Neural-network predictions for materials that may not exist.

ML-r²SCAN with HSE06 band edges gives the point defect As_S in RuPS (P2₁/c, no. 14) (growth conditions giving the lowest defect formation energy) (remark: further charges may be stable) a defect formation energy at mid-gap of 0.74 eV.
ML-HSE06+SOC gives the InP₀.₁₈₇₅As₀.₈₁₂₅/GaAs heterojunction grown on InP(001) (remark: this method failed a lab check) a conduction band offset of GaAs with respect to InAs₀.₈₁₂₅P₀.₁₈₇₅ of 0.29 eV.
an ML model of a dielectric-dependent hybrid+SOC gives LaScO3/NaTa0.5Nb0.5O3 on PbHfO3(001) (remark: this method failed a lab check) a conduction band offset of NaTa₀.₅Nb₀.₅O₃ with respect to LaScO₃ of -2.59 eV.
an ML model of a dielectric-dependent hybrid+SOC predicts that the Pb₀.₅Ca₀.₅GeO₃/BiGaO₃ heterojunction grown on PbSn₀.₇₅Ti₀.₂₅O₃(001) (remark: this method failed a lab check) has a valence band offset of Ca₀.₅Pb₀.₅GeO₃ with respect to BiGaO₃ of -0.09 eV.
ML-r²SCAN+U+rVV10 gives YCrMoO₆ (P3̄1c, no. 163) (absolute temperature 300 K) a lattice contribution to thermal conductivity in the isotopically pure limit of 6.9 W/m·K.
ML-r²SCAN gives the (10-11) surface of Sr3MgSi5O14 (P321) a surface formation energy of 1.25 J m⁻².
ML-r²SCAN+rVV10 predicts that a-B–C–H (23 at.% B, 64 at.% C and 13 at.% H, 2.007 g/cm3) (remark: a learned potential made the glass) has an energy of formation ΔE_f of 0.37 eV atom⁻¹.
ML-r²SCAN predicts that Bi₆CdO₄(PO₄)₄ (P1̄, no. 2) (absolute temperature 300 K) has a lattice contribution to thermal conductivity in the isotopically pure limit of 1.08 W/m·K.
ML-r²SCAN predicts that HfFeNi4Ga2 (P-6m2) has a Drude plasma frequency of 3.86 eV.
ML-HSE gives the point defect P_Ge in ZnGeP₂ (I4̄2d, no. 122) (remark: further charges may be stable) an ε(+1/0) − E_v of 1.63 eV.
ML-HSE06+SOC gives the InAs₀.₁₂₅P₀.₈₁₂₅Sb₀.₀₆₂₅/Mg₀.₉₃₇₅Cd₀.₀₆₂₅S heterojunction grown on InP(001) (remark: this method failed a lab check) a valence band offset of InAs₀.₁₂₅P₀.₈₁₂₅Sb₀.₀₆₂₅ with respect to Cd₀.₀₆₂₅Mg₀.₉₃₇₅S of 1.97 eV.
ML-r²SCAN with hybrid band edges predicts that an a-Be₀.₇Ta₀.₃O₁.₄₅/GaN gate stack (remark: a learned potential made the glass; this method failed a lab check) has a CBO (barrier for electrons) of 1.92 eV.
ML-HSE predicts that Nb₃I₈ (P3m1, no. 156) has an estimated band gap of 0.92 eV.
ML-r²SCAN+rVV10 gives the rock-salt MgO (100)/tetragonal AgGaSe₂ (101) interface (remark: this method failed a lab check) a work of separation W_sep of 0.40 J m⁻².
ML-r²SCAN predicts that amorphous Ag₀.₉₁Cu₀.₀₉ alloy (remark: a learned potential made the glass) has a total dielectric constant (electronic + ionic) of 17.3.
ML-r²SCAN+U gives Ho2FeCoTe2O12 (P-31c) an effective mass of holes of 11.4 m0.
ML-HSE predicts that Mg₂HgTe₃ (I4̄m2, no. 119) has an estimated band gap of 1.82 eV.
ML-r²SCAN gives LaBi₂O₄Br (P4/mmm, no. 123) a bulk modulus of 66 GPa.
ML-HSE predicts that Ba₃SrSi₃C (P1̄, no. 2) has an estimated band gap of 0.00 eV.
ML-r²SCAN+rVV10 predicts that Cs₂ZnSiSe₄ (C2/c, no. 15) has an estimated band gap of 2.61 eV.
ML-r²SCAN gives HfZr₆Ti (Amm2, no. 38) an estimated band gap of 0.00 eV.
ML-HSE06+SOC gives In0.1875Ga0.8125As/In0.75Ga0.25As on InAs(110) (remark: this method failed a lab check) a valence band offset of In₀.₁₈₇₅Ga₀.₈₁₂₅As with respect to In₀.₇₅Ga₀.₂₅As of 0.17 eV.
ML-r²SCAN predicts that amorphous Fe₀.₅₇Ga₀.₁B₀.₃₃ alloy (remark: a learned potential made the glass) has an energy of formation ΔE_f of -0.01 eV atom⁻¹.
ML-r²SCAN+rVV10 with HSE06 band edges gives Pt3Sn(111) on KTaO3(110) (cubic perovskite structure) a Schottky barrier height for electrons of 0.02 eV.